Na16Si6Ge2Pb3CSe24 (space group C2) / ML-HSE06 hybrid DFT / predicted E_gap: 2.5 eV
KGa3F8 (space group P4/nmm) / an ML model of an optimally tuned hybrid with spin-orbit coupling / predicted E_gap: 7.3 eV
HoErRu2O7 (space group Fd-3m) / ML-HSE06 hybrid DFT (remark: 4f levels left out) / predicted E_gap: 1.6 eV
K2NaGaAs2 (space group Ibam) / ML-HSE06 hybrid DFT / predicted E_gap: 1.6 eV
Y3W2ScO12 (space group P2) / ML-DD-r2SCANH with spin-orbit coupling / predicted E_gap: 5.4 eV
GeMoO4 (space group P2/c) / ML-GW (G0W0@r2SCAN) / predicted E_gap: 1.1 eV
ZrSc4Ti2P2Se14 (space group C2/m) / ML-HSE06 hybrid DFT / predicted E_gap: 0.8 eV
Ba2OTe (space group P4/nmm) / ML-DD-RSH-CAM with spin-orbit coupling / predicted E_gap: 3.1 eV
Y4Bi8Ta3PO28 (space group P2/m) / ML-HSE06 hybrid DFT / predicted E_gap: 3.2 eV
SnSc3Se6 (space group P63/mcm) / ML-HSE06 hybrid DFT / predicted E_gap: 0.0 eV
Ag2PbO3 (space group Aem2) / ML-DD-r2SCANH with spin-orbit coupling / predicted E_gap: 0.6 eV
CsGaZnF6 (space group Imma) / ML-HSE06 hybrid DFT / predicted E_gap: 6.4 eV
Zn3Sc4Ge6N14 (space group P3) / ML-HSEsol / predicted E_gap: 3.4 eV
CrTiAg2 (space group R-3m) / ML-HSE06 hybrid DFT / predicted E_gap: 0.0 eV
LaMn3(BrO3)(SeO3)7 (space group P1) / ML-HSE06 hybrid DFT / predicted E_gap: 2.3 eV
Na2Li4Cu6Rh3 (space group P-421m) / ML-HSE06 hybrid DFT / predicted E_gap: 0.0 eV
Ca3MnBr8 (space group R-3m) / ML-HSE06 hybrid DFT / predicted E_gap: 4.8 eV
RbNbMo2Se6 (space group P-62m) / ML-HSE06 hybrid DFT / predicted E_gap: 1.5 eV
Ba8Mn8O23 (space group Amm2) / ML-HSE06 hybrid DFT / predicted E_gap: 3.4 eV
C12H12N4WO4 (space group P2/c) / ML-HSE06 hybrid DFT / predicted E_gap: 3.2 eV
Hg2ZnSSe2 (space group I-4m2) / ML-HSE06 hybrid DFT / predicted E_gap: 0.7 eV
C4H2BrIN2 (space group Pnma) / ML-HSE06 hybrid DFT / predicted E_gap: 3.8 eV
AgVNO5 (space group P21/c) / ML-HSE06 hybrid DFT / predicted E_gap: 2.8 eV
GaUCl6 (space group R-3) / ML-HSE06 hybrid DFT / predicted E_gap: 2.3 eV
C9H21Bi (space group Pc) / ML-DD-r2SCANH / predicted E_gap: 6.2 eV
SeS3 (space group Pbcn) / ML-HSE06 hybrid DFT / predicted E_gap: 2.4 eV
Cs2GeW3O12 (space group P4332) / ML-HSE06 hybrid DFT / predicted E_gap: 4.2 eV
Ag2CdSnS4 (space group Pmn21) / ML-HSE06 hybrid DFT / predicted E_gap: 1.4 eV
Ba12Hf2Tc3P8O45 (space group R-3m) / ML-HSE06 hybrid DFT / predicted E_gap: 2.1 eV
Na2ScAlSe4 (space group I-42m) / ML-HSEsol / predicted E_gap: 3.1 eV
ZnGeSeO6 (space group P312) / ML-G0W0 with spin-orbit coupling / predicted E_gap: 4.4 eV
Ba3(BO3)2 (barium orthoborate) (space group C2/m) / ML-HSE06 hybrid DFT / predicted E_gap: 5.0 eV